Properties predicted by machine learning (not calculations).

ML-r2SCAN+rVV10 with HSE06 band edges run on Ti (0001)/SrH2 (001) interface (remark: this method failed a lab check) finished: electron barrier height = 0.67 eV
ML-r2SCAN+rVV10 run on CdMg2Te3 (Cc, No. 9) finished: bulk modulus = 39.9 GPa